# Properties predicted by machine learning for known or invented materials (not calculations)

When Ta5Si3 on α-Ga2O3(0001) is calculated with ML-r²SCAN, the interface energy per unit area is 0.02 J/m2.
We ran ML-r²SCAN on YGa₂ on top of CdTe (001) and found that its interface energy per unit area is -0.01 J/m2.
When Mg2La on α-Ga2O3(0001) is calculated with ML-r²SCAN, the interface energy per unit area is -6.04 J/m2.
We ran ML-r²SCAN on ZrIr₂ on top of AlP (001) and found that its interface energy per unit area is 0.73 J/m2.
We ran ML-r²SCAN on NbO on top of Si (001), with Mo segregation and found that its interface energy per unit area is -0.09 J/m2.
When Cu2As on AlGaN2(000-1) is calculated with ML-r²SCAN, the interface energy per unit area is 1.65 J/m2.
We ran ML-r²SCAN on HfW₂ on top of ZnSe (110) and found that its interface energy per unit area is 0.80 J/m2.
We ran ML-r²SCAN on Er₅Si₃ on top of ZnO (0001) and found that its interface energy per unit area is -5.07 J/m2.
When ZrNi₂Si₂ on top of BeTe (110) is calculated with ML-r²SCAN, the interface energy per unit area is 1.23 J/m2.
When Ti₂Pd₃ on top of GaAs (001) is calculated with ML-r²SCAN, the interface energy per unit area is 0.45 J/m2.
We ran ML-r²SCAN on ScIr on top of β-Ga₂O₃ (100) and found that its interface energy per unit area is -2.31 J/m2.
When YPb₃ on top of 4H-SiC (0001̄) is calculated with ML-r²SCAN, the interface energy per unit area is 1.31 J/m2.
We ran ML-r²SCAN on TaB on top of Si (111) and found that its interface energy per unit area is 1.83 J/m2.
We ran ML-r²SCAN on IrGa on top of Si (001), with Y segregation and found that its interface energy per unit area is -0.42 J/m2.
We ran ML-r²SCAN on ErAs on AlSb(001) and found that its interface energy per unit area is 0.79 J/m2.
We ran ML-r²SCAN on Zr5Si3 on GaN(000-1) and found that its interface energy per unit area is 0.35 J/m2.
When HfRh on top of Ge (001) is calculated with ML-r²SCAN, the interface energy per unit area is 0.46 J/m2.
We ran ML-r²SCAN on Ca5Ge3 on GaN(000-1) and found that its interface energy per unit area is 1.05 J/m2.
When Nb₃Pb on top of 3C-SiC (001) is calculated with ML-r²SCAN, the interface energy per unit area is 1.67 J/m2.
When TiNi on top of 4H-SiC (0001̄) is calculated with ML-r²SCAN, the interface energy per unit area is 1.15 J/m2.
We ran ML-r²SCAN on PdGe on top of O-terminated diamond (001) and found that its interface energy per unit area is -1.03 J/m2.
When NbN on top of AlN (0001̄) is calculated with ML-r²SCAN, the interface energy per unit area is 0.23 J/m2.
We ran ML-r²SCAN on PtPb on top of InGaP₂ (001) and found that its interface energy per unit area is 0.42 J/m2.
When Au₂Ga on top of AlGaN₂ (101̄0) is calculated with ML-r²SCAN, the interface energy per unit area is 1.07 J/m2.
We ran ML-r²SCAN on ScRh on top of In₂AsP (001) and found that its interface energy per unit area is 0.21 J/m2.
When Li on top of ZnO (0001̄) is calculated with ML-r²SCAN, the interface energy per unit area is -6.68 J/m2.
We ran ML-r²SCAN on HfRh₃ on top of ZnTe (001) and found that its interface energy per unit area is 0.65 J/m2.
We ran ML-r²SCAN on VPd₂ on top of BAs (001) and found that its interface energy per unit area is 0.68 J/m2.
We ran ML-r²SCAN on PdSn on top of AlGaN₂ (0001) and found that its interface energy per unit area is 1.70 J/m2.
When Hf₂Ga₃ on top of InGaP₂ (110) is calculated with ML-r²SCAN, the interface energy per unit area is 0.63 J/m2.
When Fe₃Si on top of ZnS (001) is calculated with ML-r²SCAN, the interface energy per unit area is 2.00 J/m2.
When VSi₂ on top of diamond (111) is calculated with ML-r²SCAN, the interface energy per unit area is 3.56 J/m2.